Q: What does ML-DFT-HSE06 give for KOs(AsO4)2 (R-3)?
A: The estimated bandgap energy is 2.36 eV.

Task: estimate the ML-DFT-r2SCAN result for Ba1 Mg1 Y4 (P4/mmm, no. 123).
Answer: bare plasma frequency ω_pl 2.07 eV

Task: estimate the ML-HSE06+SOC result for Ge0.90625Sn0.09375/MgS0.8125Se0.1875 on GaAs0.3125Sb0.6875(001) (remark: this method failed a lab check).
Answer: VBO (Ge0.90625Sn0.09375 − MgS0.8125Se0.1875) 2.35 eV

Q: What does ML-DFT-r2SCAN give for Ag2 Be1 S4 Zr1 (C2, no. 5)?
A: The electronic dielectric constant is 7.16.

Task: estimate the ML model of a dielectric-dependent hybrid+SOC result for the Ba0.5Ca0.5Hf0.25Sn0.75O3/Y0.5La0.5ScO3 heterojunction, strained to CaSnO3 (001) (remark: this method failed a lab check).
Answer: CBO (La0.5Y0.5ScO3 − Ba0.5Ca0.5Hf0.25Sn0.75O3) 1.84 eV

Task: estimate the ML-DFT-r2SCAN result for Au1 Sb2 Sn2 Zn1 (P4/mmm, no. 123).
Answer: ΔH_f 0.08 eV per atom

Q: What does ML-r2SCAN with HSE06 band edges give for the point defect Vac_As in As1 In1 (F-43m, no. 216) (remark: further charges may be stable)?
A: The (+/0) charge transition level above the VBM is 0.40 eV.

Task: estimate the ML-r2SCAN+rVV10 with HSE06 band edges result for NaCl(100) (Fm-3m) with a PtGeSe(010) (Pca2_1) overlayer.
Answer: VBO (PtGeSe − NaCl) 2.10 eV

Q: What does ML-HSE06+SOC give for the In0.25Al0.5625Ga0.1875As/AlAs heterojunction, strained to Ge (110) (remark: this method failed a lab check)?
A: The CBO (AlAs − In0.25Al0.5625Ga0.1875As) is -0.11 eV.

Task: estimate the ML-DFT-r2SCAN result for a neutral O vacancy in VWO4 (C2/m) (O-rich).
Answer: E_f 5.28 eV

Q: What does ML-DFT-r2SCAN give for Cu5 Mg3 Sc2 (150) (Cmc2_1, no. 36)?
A: The surface formation energy is 1.29 J/m².

Q: What does ML-B3LYP give for Al1 As2 Ga1 Se4 Zn4 (Pmm2, no. 25)?
A: The electronic dielectric constant is 6.91.

Task: estimate the ML-r2SCAN+rVV10 with HSE06 band edges result for RbDyO2(0001) (R-3m) with a RuSi(100) (P2_13) overlayer (remark: 4f levels left out).
Answer: VBO (RuSi − RbDyO2) 0.20 eV

Q: What does ML-r2SCAN+rVV10 give for amorphous Y62Hf38 oxide (remark: a learned potential made the glass)?
A: The mass per unit volume is 6.83 g/cm^3.

Task: estimate the ML model of a dielectric-dependent hybrid+SOC result for the β-Ga2O3/β-Ga0.5Al1.5O3 heterojunction, strained to β-Ga2O3 (001) (remark: this method failed a lab check).
Answer: VBO (β-Ga2O3 − β-Al1.5Ga0.5O3) 0.28 eV

Task: estimate the ML-HSEsol result for Mg15 S8 Sc1 Te8 (C2, no. 5).
Answer: estimated bandgap energy 1.40 eV

Task: estimate the ML-DFT-r2SCAN result for a dilute Al solute in Dy (P63/mmc).
Answer: ΔH_sol (elemental solute reference) -0.72 eV

Q: What does ML-DFT-r2SCAN give for Ag1 Ca1 Mg1 Zn2 (Imm2, no. 44)?
A: The estimated bandgap energy is 0.00 eV.

Task: estimate the ML model of the study of a defect (r2SCAN, against HSE06's band edges) result for the point defect Se_i in O4 Sn1 Ti1 (Cmmm, no. 65) (remark: further charges may be stable).
Answer: ΔH_f of the defect at E_F = E_VBM + E_g/2 in its most favorable growth limit 3.04 eV

Task: estimate the ML-DFT-r2SCAN result for Fe1 Y2 (20-1) (C2/m, no. 12).
Answer: surface formation energy 0.89 J/m²

Q: What does ML-RPBE give for the (010) surface of GdPd (Cmcm)?
A: The energy of adsorption of COOH (GGA-RPBE) is -1.44 eV.

Task: estimate the ML-DFT-r2SCAN result for Sr2Ca2Mg2Ga7Au6 (P-3m1).
Answer: incompressibility 66 GPa

Q: What does ML-DFT-PBEsol give for the (101) surface of La2Y3Co (P-1)?
A: The workfunction is 2.92 eV.

Task: estimate the ML-r2SCAN with hybrid band edges result for amorphous AlLuO3 on monolayer WSe2 (remark: a learned potential made the glass; this method failed a lab check).
Answer: conduction-edge offset (AlLuO3 relative to WSe2) 2.04 eV

Task: estimate the ML-DFT-r2SCAN result for Fe1 Ir12 Ni7 Tb4 (P-3m1, no. 164).
Answer: electron-phonon resistivity at 300 K 61 μΩ cm

Q: What does ML-DFT-r2SCAN give for amorphous Ta78Zr13Ga9 oxide (remark: a learned potential made the glass)?
A: The static dielectric constant is 18.2.

Task: estimate the ML-DFT-r2SCAN result for Sc1 Sn2 (I4_1/amd, no. 141).
Answer: incompressibility 69 GPa

Task: estimate the ML-r2SCAN+rVV10 with HSE06 band edges result for a Ni3Se2(10-11) (R32)/RuGa2(010) (Fddd) Schottky contact, lattice match 2 (remark: this method failed a lab check).
Answer: Φ_Bn 0.78 eV

Q: What does ML-DFT-r2SCAN give for Rh1 Ru1 Sn1 Ta1 (I-4m2, no. 119)?
A: The incompressibility is 236 GPa.

Q: What does ML-DFT-r2SCAN give for Co1 Ni1 Y1 (P-6m2, no. 187)?
A: The modulus of rigidity is 38.6 GPa.

Task: estimate the ML-DFT-r2SCAN result for Ga1 Sc1 (P4/mmm, no. 123).
Answer: electron-phonon resistivity at 300 K 23.5 μΩ cm

Task: estimate the ML-r2SCAN with hybrid band edges result for an amorphous Hf0.6Tl0.4O1.8/Ge stack (remark: a learned potential made the glass; this method failed a lab check).
Answer: conduction-edge offset (Hf0.6Tl0.4O1.8 relative to Ge) 1.72 eV